According to ML-DFT-r2SCAN, CdZrSO₆ (P3̄1c, #163) has a Δn of 0.203.
At the ML-r2SCAN+U shifted to the HSE06 gap level, GdGaGeO₄ (P4̄, #81) shows a birefringence Δn at long wavelengths of 0.046.